Estimated by a model fitted to DFT

[surrogate r²SCAN+rVV10] Ni(100)/hexagonal Co(0001) stack: ideal work of separation (W_sep) = 4.33 J/m²
[surrogate r²SCAN+rVV10] AgMg(110)/Al-ended Ti2AlC(0001) (211 MAX structure) interface (remark: this method has passed no lab check, and failed one on pairs that react): separation work = 2.15 J/m²
[surrogate r²SCAN+rVV10] Y(0001)/OsB2(210) (ruthenium diboride structure) interface (remark: this method has passed no lab check, and failed one on pairs that react): separation work = 3.87 J/m²
[surrogate r²SCAN+rVV10] TaB(010)/LaSb(100) stack: ideal work of separation (W_sep) = 3.1 J/m²
[surrogate r²SCAN+rVV10] Sr(001)/Nb2O5(100) (B-type pentoxide structure) interface (remark: this method failed a lab check: a work of adhesion's change between two substrates): separation work = 1.86 J/m²
[surrogate r²SCAN+rVV10] Pt(111)/LaBi(100) stack: ideal work of separation (W_sep) = 2.63 J/m²
[surrogate r²SCAN+rVV10] I4/mcm Pt3Ge(112) on Fm-3m Ag(111): ideal work of separation (W_sep) = 2.5 J/m²
[surrogate r²SCAN+rVV10] β-Co(100)/Cu2HgGeS4(001) stack (remark: this method failed a lab check: work of separation): ideal work of separation (W_sep) = 2.33 J/m²
[surrogate r²SCAN+rVV10] HfGe2(021)/YbHg(110) stack: ideal work of separation (W_sep) = 1.93 J/m²
[surrogate r²SCAN+rVV10] Mg4Nb2O9(0001)/Ba5Nb4O15(0001) stack: ideal work of separation (W_sep) = 1.53 J/m²
[surrogate r²SCAN+rVV10] ScPt3(111)/TiTc(111) stack: ideal work of separation (W_sep) = 4.16 J/m²
[surrogate r²SCAN+rVV10] Ni(001) on LiYF4(112) (scheelite structure) (remark: this method failed a lab check: a work of adhesion's change between two substrates): separation work = 0.69 J/m²
[surrogate r²SCAN+rVV10] ScGe(001)/Cu3Al(001) stack: ideal work of separation (W_sep) = 2.31 J/m²
[surrogate r²SCAN+rVV10] P63/mmc MoS2(0001) on Fm-3m Rb2Se(110): ideal work of separation (W_sep) = 0.31 J/m²
[surrogate r²SCAN+rVV10] NbP(103)/Dy2O2Te(101) stack (remark: this method failed a lab check: work of separation): ideal work of separation (W_sep) = 1.13 J/m²
[surrogate r²SCAN+rVV10] SrN6(001)/PbS(100) stack: ideal work of separation (W_sep) = 0.29 J/m²
[surrogate r²SCAN+rVV10] AgAlSe2(101)/BaZnO2(01-12) stack: ideal work of separation (W_sep) = 1.65 J/m²
[surrogate r²SCAN+rVV10] V3B2(201)/MnF2(100) stack (remark: this method failed a lab check: work of separation): ideal work of separation (W_sep) = 1.95 J/m²
[surrogate r²SCAN+rVV10] Fm-3m LaMg3(100) on P63mc BeO(10-10) (remark: this method failed a lab check: work of separation): ideal work of separation (W_sep) = 0.95 J/m²
[surrogate r²SCAN+rVV10] Nb5Ge3(101)/MgBe2N2(0001) stack (remark: this method failed a lab check: work of separation): ideal work of separation (W_sep) = 1.81 J/m²
[surrogate r²SCAN+rVV10] ZrRu(111)/Th(111) stack: ideal work of separation (W_sep) = 3.9 J/m²
[surrogate r²SCAN+rVV10] 6H SiC(0001)B/cubic HfO2(111) stack: ideal work of separation (W_sep) = 1.53 J/m²
[surrogate r²SCAN+rVV10] LiC(101)/MgSiN2(100) stack: ideal work of separation (W_sep) = 1.37 J/m²
[surrogate r²SCAN+rVV10] Pm-3m SmRh(111) on Pm-3m LuPd(110): ideal work of separation (W_sep) = 2.78 J/m²
[surrogate r²SCAN+rVV10] HfRu(110)/MgAl2O4(110) stack (remark: this method failed a lab check: work of separation): ideal work of separation (W_sep) = 2 J/m²
[surrogate r²SCAN+rVV10] Fe(110)/N-ended TaN(0001) (tungsten carbide structure) interface (remark: this method has passed no lab check, and failed one on pairs that react): separation work = 4.27 J/m²
[surrogate r²SCAN+rVV10] Fm-3m Ir2P(110) on I-42m Cu2CdGeSe4(001) (remark: this method failed a lab check: work of separation): ideal work of separation (W_sep) = 1.29 J/m²
[surrogate r²SCAN+rVV10] Pd(001)/Ta2Si(101) (CuAl2 structure) interface (remark: this method has passed no lab check, and failed one on pairs that react): separation work = 4.56 J/m²
[surrogate r²SCAN+rVV10] Hf(10-11)/AlNbO4(20-1) stack (remark: this method failed a lab check: work of separation): ideal work of separation (W_sep) = 1.61 J/m²
[surrogate r²SCAN+rVV10] RhSi(110)/Mg2Sn(110) stack (remark: this method failed a lab check: work of separation): ideal work of separation (W_sep) = 1.9 J/m²
[surrogate r²SCAN+rVV10] Pt3Ge(112)/Bi(01-12) stack: ideal work of separation (W_sep) = 1.9 J/m²
[surrogate r²SCAN+rVV10] SbI3(10-11)/La2Sn2O7(100) stack: ideal work of separation (W_sep) = 0.64 J/m²